Machine-learning estimates, not calculations

When I41/amd YVO4(100) on P-421m BaSe3(100) is calculated with ML-predicted r2SCAN+rVV10, the work of separation per unit area is 0.38 J/m².

When the Fe(110) (Im-3m)/Ta2AlC(0001) (P6_3/mmc) interface is calculated with ML-predicted r2SCAN+rVV10, the work of separation per unit area is 5.31 J/m².

We ran ML-predicted r2SCAN+rVV10 on the BaF2(111) (Fm-3m)/Na2O(110) (Fm-3m) interface and found that its work of separation per unit area is 0.76 J/m².

We ran ML-predicted r2SCAN+rVV10 on Al(001) on CaF2(111) (fluorite structure) (remark: this method failed a lab check: a work of adhesion's change between two substrates) and found that its interface separation energy is 0.3 J/m².

When the PrB6(111) (Pm-3m)/CaTi2O4(010) (Cmcm) interface is calculated with ML-predicted r2SCAN+rVV10, the work of separation per unit area is 1.78 J/m².

We ran ML-predicted r2SCAN+rVV10 on I4/mmm Pa(110) on P21/c Pd7Se2(001) and found that its work of separation per unit area is 4.32 J/m².

We ran ML-predicted r2SCAN+rVV10 on the Fe(110) (Im-3m)/KHoS2(10-14) (R-3m) interface (remark: this method failed a lab check: work of separation) and found that its work of separation per unit area is 1.52 J/m².

We ran ML-predicted r2SCAN+rVV10 on the Ru2Si(001) (Pnma)/CaGa4O7(110) (C2/c) interface (remark: this method failed a lab check: work of separation) and found that its work of separation per unit area is 1.95 J/m².

We ran ML-predicted r2SCAN+rVV10 on the GaPO4(01−12)/Pb(001) interface (remark: this method failed a lab check: a work of adhesion's change between two substrates) and found that its interface separation energy is 0.33 J/m².

We ran ML-predicted r2SCAN+rVV10 on the MgB2(10-11) (P6/mmm)/AgLaOS(001) (P4/nmm) interface (remark: this method failed a lab check: work of separation) and found that its work of separation per unit area is 1.54 J/m².

When I4/mmm WSi2(001) on P63/mmc C(0001) is calculated with ML-predicted r2SCAN+rVV10, the work of separation per unit area is 0.5 J/m².

When the Lu(0001) (P6_3/mmc)/AlSb(110) (F-43m) interface is calculated with ML-predicted r2SCAN+rVV10 (remark: this method failed a lab check: work of separation), the work of separation per unit area is 2.1 J/m².

When the Bi(01-12) (R-3m)/Hf2Ge(211) (I4/mcm) interface is calculated with ML-predicted r2SCAN+rVV10, the work of separation per unit area is 1.82 J/m².

When the Ta3Al2C(100) (P4_132)/MgAu(110) (Pm-3m) interface is calculated with ML-predicted r2SCAN+rVV10, the work of separation per unit area is 2.59 J/m².

We ran ML-predicted r2SCAN+rVV10 on the Cr5B3(001) (I4/mcm)/KF(100) (Fm-3m) interface (remark: this method failed a lab check: work of separation) and found that its work of separation per unit area is 0.37 J/m².

We ran ML-predicted r2SCAN+rVV10 on the AuZn(110) (Pm-3m)/RuAl(100) (Pm-3m) interface and found that its work of separation per unit area is 3.82 J/m².

When the PtSi(011) (Pnma)/YB2(11-20) (P6/mmm) interface is calculated with ML-predicted r2SCAN+rVV10, the work of separation per unit area is 2.98 J/m².

When Zn(0001) on LaGaO3(100) (orthorhombic perovskite structure) is calculated with ML-predicted r2SCAN+rVV10 (remark: this method failed a lab check: a work of adhesion's change between two substrates), the interface separation energy is 0.82 J/m².

When P63/mmc Tm(0001) on R-3m MoB2(10-14) is calculated with ML-predicted r2SCAN+rVV10, the work of separation per unit area is 3.81 J/m².

We ran ML-predicted r2SCAN+rVV10 on the TaC(100) (Fm-3m)/Sc2Si2O7(010) (C2/m) interface (remark: this method failed a lab check: work of separation) and found that its work of separation per unit area is 1.45 J/m².

We ran ML-predicted r2SCAN+rVV10 on the W(110) (Im-3m)/TaP(103) (I4_1md) interface and found that its work of separation per unit area is 4.35 J/m².

We ran ML-predicted r2SCAN+rVV10 on the NiB(111) (Cmcm)/Li(110) (Im-3m) interface and found that its work of separation per unit area is 2.26 J/m².

We ran ML-predicted r2SCAN+rVV10 on the LaH2(111) (Fm-3m)/Cr(100) (Im-3m) interface and found that its work of separation per unit area is 1.43 J/m².

When Pd(111) on IrSi(011) (MnP structure) is calculated with ML-predicted r2SCAN+rVV10 (remark: this method has passed no lab check, and failed one on pairs that react), the interface separation energy is 3.68 J/m².

We ran ML-predicted r2SCAN+rVV10 on Fm-3m LaSb(100) on P63/mmc Zr(0001) and found that its work of separation per unit area is 1.98 J/m².

We ran ML-predicted r2SCAN+rVV10 on CuZn(110) on Ni2B(112) (CuAl2 structure) (remark: this method has passed no lab check, and failed one on pairs that react) and found that its interface separation energy is 3.39 J/m².

When the WTe2(001) (Pmn2_1)/HfC(100) (Fm-3m) interface is calculated with ML-predicted r2SCAN+rVV10, the work of separation per unit area is 0.57 J/m².

We ran ML-predicted r2SCAN+rVV10 on the Rh(110) (Fm-3m)/Sr2NBr(10-14) (R-3m) interface (remark: this method failed a lab check: work of separation) and found that its work of separation per unit area is 1.78 J/m².

When the RuB2(100) (Pmmn)/AlF3(0001) (R-3c) interface is calculated with ML-predicted r2SCAN+rVV10 (remark: this method failed a lab check: work of separation), the work of separation per unit area is 0.97 J/m².

We ran ML-predicted r2SCAN+rVV10 on the InTaO4(−111)/Sc(0001) interface (remark: this method failed a lab check: a work of adhesion's change between two substrates) and found that its interface separation energy is 3.7 J/m².

We ran ML-predicted r2SCAN+rVV10 on the ZrB2(10-11) (P6/mmm)/NdHg(111) (Pm-3m) interface and found that its work of separation per unit area is 2.49 J/m².

When the TaB(001) (Cmcm)/BaAgSb(0001) (P6_3/mmc) interface is calculated with ML-predicted r2SCAN+rVV10 (remark: this method failed a lab check: work of separation), the work of separation per unit area is 0.89 J/m².